Surrogate-model predictions

| crystal | method | remark | interfacial work of separation [J/m²] |
|---|---|---|---|
| film of Fd-3m LaRu2(111) on Pn-3m SiC2N4(111) | estimated r2SCAN+rVV10 | this method failed a lab check: work of separation | 1.85 |
| film of Pnma TiB(101) on I4/mmm Cs2HgO2(110) | estimated r2SCAN+rVV10 | this method failed a lab check: work of separation | 3.45 |
| film of Cmcm YSi(010) on Cmcm Sr2Ta2O7(010) | estimated r2SCAN+rVV10 | this method failed a lab check: work of separation | 1.51 |
| I41/a CaMoO4(001) on P4/nmm WO3(001) | estimated r2SCAN+rVV10 | - | 0.55 |
| Fm-3m Ca(100) on Pnma Cr3C2(001) | estimated r2SCAN+rVV10 | - | 2.08 |
| film of F-43m ZnTe(110) on Fm-3m Cs2ZrCl6(110) | estimated r2SCAN+rVV10 | - | 0.14 |
| film of Cmcm Hf3AlN(001) on Fm-3m SrS(100) | estimated r2SCAN+rVV10 | this method failed a lab check: work of separation | 1.03 |
| I4/mmm La2BiO2(101) on P63mc GaN(11-20) | estimated r2SCAN+rVV10 | this method failed a lab check: work of separation | 1.41 |
| film of Fd-3m C(100) on Fm-3m ZrO2(110) | estimated r2SCAN+rVV10 | - | 1.73 |
| film of Pm-3m LaPd3(110) on P-4m2 InGaP2(112) [zincblende (110)] | estimated r2SCAN+rVV10 | this method failed a lab check: work of separation | 2.37 |
| P6/mmm LaCu2(0001) on Fd-3m TiW(111) [bcc (111)] | estimated r2SCAN+rVV10 | - | 3.93 |
| film of Fm-3m Al(111) on F-43m GaP(111)A | estimated r2SCAN+rVV10 | this method failed a lab check: work of separation | 1.54 |